Estimates, from a fitted model

For each compound: ML-estimated thermal conductivity κ [W m⁻¹ K⁻¹]; ML-estimated enthalpy of formation [eV/at.]; ML-estimated shear modulus [GPa]; ML-estimated Debye characteristic temperature [K]; ML-estimated volume per atom [Å³ per atom]
Pr₃In₅S₁₂ (praseodymium indium sulfide) 1.2 -1.36 30 275 22.7
Nb₄GeTe₄ 1.2 -0.53 33 228 24.6
Zr3SnO8 5.1 -3.34 77 527 11.54
K₆Sn₃.₁₇Sb₀.₈₃S₂₂ 1.0 -0.71 10 209 26.3
NaAgTe (sodium silver telluride) 0.61 -0.60 13 172 25.6
GdNiSb (gadolinium nickel antimonide) 2.5 -0.95 52 299 21.4
Zn₀.₉₈Cd₀.₀₂Se (zinc cadmium selenide) 9 -0.85 28 274 22.8
ZnAlScTe4 1.2 -0.87 17 198 29.8
Zr₃Co₃Sb₄ (zirconium cobalt antimonide) 6.1 -0.70 77 370 18.51
Mn₂Bi₀.₀₈Sb₀.₉₂ (manganese bismuth antimonide) 3.8 -0.10 23 225 18.23
K₃NbS₄ (potassium niobium sulfide) 1.3 -1.40 8 201 29.1
CaMgTiO₄ (calcium magnesium titanium oxide) (Pnma, No. 62) 3.0 -3.33 71 620 12.15